Machine-learning estimates, not calculations

Ni substituting C and migrating via a C vacancy in rock-salt TiC was studied in ML-r2SCAN, where its migration barrier equals 4.59 eV.

Within surrogate r2SCAN, the +2 state of interstitially diffusing Te in Ga2O3 in C2/m (β-phase) is found to have a long-range migration barrier of 0.63 eV.